{"compound": "Bi(0001) on Y2Si2O7(111) (thortveitite structure)", "method": "ML-r²SCAN+rVV10", "remark": "this method failed a lab check", "wetting angle [degrees]": 88}
{"compound": "Au(001)/Y2Si2O7(111)", "method": "ML-r²SCAN+rVV10", "remark": "this method failed a lab check", "wetting angle [degrees]": 121}
{"compound": "Sb(0001)/Ti5Si3(10−10)", "method": "ML-r²SCAN+rVV10", "remark": "this method failed a lab check", "wetting angle [degrees]": 0}
{"compound": "Pd(001)/TiSi(210)", "method": "ML-r²SCAN+rVV10", "remark": "this method failed a lab check", "wetting angle [degrees]": 6}
{"compound": "Al(001) on SnO2(110) (rutile structure)", "method": "ML-r²SCAN+rVV10", "remark": "this method failed a lab check", "wetting angle [degrees]": 40}
{"compound": "Ir(001)/B-ended NbB2(0001)", "method": "ML-r²SCAN+rVV10", "remark": "this method failed a lab check", "wetting angle [degrees]": 60}
{"compound": "Pt3Sn(111)/LaInO3(010)", "method": "ML-r²SCAN+rVV10", "remark": "this method failed a lab check", "wetting angle [degrees]": 79}
{"compound": "CuPd(110)/KCl(001)", "method": "ML-r²SCAN+rVV10", "remark": "this method failed a lab check", "wetting angle [degrees]": 137}
{"compound": "CuPd(110) on KBr(110) (rock salt structure)", "method": "ML-r²SCAN+rVV10", "remark": "this method failed a lab check", "wetting angle [degrees]": 133}
{"compound": "Ir(111)/Sr-ended SrVO3(001)", "method": "ML-r²SCAN+rVV10", "remark": "this method failed a lab check", "wetting angle [degrees]": 120}
{"compound": "Mo(110)/Pt2Si(112)", "method": "ML-r²SCAN+rVV10", "remark": "this method failed a lab check", "wetting angle [degrees]": 74}
{"compound": "CoAl(110) on Mo-ended MoB2(0001) (rhombohedral MoB2 structure)", "method": "ML-r²SCAN+rVV10", "remark": "this method failed a lab check", "wetting angle [degrees]": 40}
{"compound": "Au(111)/Mg-ended KMgF3(001)", "method": "ML-r²SCAN+rVV10", "remark": "this method failed a lab check", "wetting angle [degrees]": 128}
{"compound": "Pd(111)/WB(110)", "method": "ML-r²SCAN+rVV10", "remark": "this method failed a lab check", "wetting angle [degrees]": 1}
{"compound": "Mo(110)/Ti-ended Ti2AlC(0001)", "method": "ML-r²SCAN+rVV10", "remark": "this method failed a lab check", "wetting angle [degrees]": 58}
{"compound": "Nb(110)/W2C(101)", "method": "ML-r²SCAN+rVV10", "remark": "this method failed a lab check", "wetting angle [degrees]": 24}